Estimates for ideal, clean interfaces

Formula & Functional & Remark & Interface separation energy [J/m²] \\
\hline
Pm-3m FeNi3(110) on Pnma Co2Si(100) & ML-estimated r2SCAN+rVV10 & - & 5.29 \\
Immm Nb₃B₄(001)/P2₁/m ZrTe₃(001) junction & ML-estimated r2SCAN+rVV10 & - & 2.06 \\
I4/mcm Mo₂B(101)/F4̄3m BN(100) junction & ML-estimated r2SCAN+rVV10 & this method failed a lab check: work of separation & 4.28 \\
Fm3̄m ThSe(100)/Amm2 BaTiO₃(010) junction & ML-estimated r2SCAN+rVV10 & this method failed a lab check: work of separation & 1.52 \\
C2/m Pt₃Si(101̄)/Fm3̄m ScN(100) junction & ML-estimated r2SCAN+rVV10 & this method failed a lab check: work of separation & 1.97 \\
P-3m1 ZrTe2(0001) on I4/mcm SrS2(112) & ML-estimated r2SCAN+rVV10 & this method failed a lab check: work of separation & 0.39 \\
Pm3̄m RuAl(110)/Ima2 Ba₂In₂O₅(100) junction & ML-estimated r2SCAN+rVV10 & this method failed a lab check: work of separation & 2.29 \\
Pm3̄m FeRh(110)/Fd3̄m YNi₂(100) junction & ML-estimated r2SCAN+rVV10 & - & 3.78 \\